Neural-network predictions for possibly hypothetical materials:

formula, symmetry, system, theory, remark, result
Cu2GaBSe4, "I-4, #82", "selenium-on-boron antisite (Se_B), optimal growth conditions for forming the defect", ML-r²SCAN with HSE06 band edges, further charges may be stable, ΔH_f (E_F = E_VBM + E_g/2) 1.99 eV
Ag2SnTeS2, "Imm2, #44", "strontium at the silver position (Sr_Ag), optimal growth conditions for forming the defect", ML-r²SCAN+rVV10 with HSE06 band edges, further charges may be stable, ΔH_f (E_F = E_VBM + E_g/2) 1.03 eV
Mg2HgS3, Fdd2, "Pm on Hg's site, in the growth that favours it most", ML-r²SCAN with HSE06 band edges, further charges may be stable, ΔH_f (E_F = E_VBM + E_g/2) 0.86 eV
Zn2SnSiP4, "I-4, #82", "missing tin atom (v_Sn), optimal growth conditions for forming the defect", ML-r²SCAN with HSE06 band edges, further charges may be stable, ΔH_f (E_F = E_VBM + E_g/2) 2.74 eV
WSeO6, "Amm2, #38", chromium at the tungsten position (Cr_W), "an ML model of the study of a defect (r²SCAN, against HSE06's band edges)", further charges may be stable, ΔH_f of the defect at E_F = E_VBM + E_g/2 in its most favorable growth limit 1.64 eV
Ba3Rh2O, P1, "Rh vacancy, in the growth that favours it most", ML-r²SCAN+rVV10 with HSE06 band edges, further charges may be stable, ΔH_f (E_F = E_VBM + E_g/2) 0.40 eV
CdZnS2, "P-4m2, #115", thallium at the cadmium position (Tl_Cd), "an ML model of the study of a defect (r²SCAN, against HSE06's band edges, with one trapped carrier's self-interaction removed)", further charges may be stable, ΔH_f of the defect at E_F = E_VBM + E_g/2 in its most favorable growth limit 0.35 eV
ThNBr, P4/nmm, "O on Br's site, in the growth that favours it most", ML-r²SCAN+rVV10 with HSE06 band edges, further charges may be stable, ΔH_f (E_F = E_VBM + E_g/2) 2.00 eV
Ba2SeS, "R-3m, #166", "interstitial selenium (Se_i), optimal growth conditions for forming the defect", ML-r²SCAN+rVV10 with HSE06 band edges, further charges may be stable, ΔH_f (E_F = E_VBM + E_g/2) 1.54 eV
Hg2CdSe3, "Cc, #9", hydrogen interstitial defect (H_i), "an ML model of the study of a defect (r²SCAN+rVV10, against HSE06's band edges)", further charges may be stable, ΔH_f of the defect at E_F = E_VBM + E_g/2 in its most favorable growth limit 0.78 eV
SrSO4, "Pnma, #62", "sodium at the strontium position (Na_Sr), optimal growth conditions for forming the defect", ML-r²SCAN with HSE06 band edges, further charges may be stable, ΔH_f (E_F = E_VBM + E_g/2) -1.35 eV
LiLa2RuO6, P21/c, Zr on La's site, "an ML model of the study of a defect (r²SCAN, against HSE06's band edges)", further charges may be stable, ΔH_f of the defect at E_F = E_VBM + E_g/2 in its most favorable growth limit 0.96 eV